ML estimates for materials that may not exist (not calculations)

Q: What does ML-HSE06+SOC give for the In₀.₈₁₂₅Ga₀.₁₈₇₅P/In₀.₅₆₂₅Ga₀.₄₃₇₅As heterojunction on GaSb(001) (remark: this method failed a lab check)?
A: The CBO (In₀.₅₆₂₅Ga₀.₄₃₇₅As − In₀.₈₁₂₅Ga₀.₁₈₇₅P) is -0.39 eV.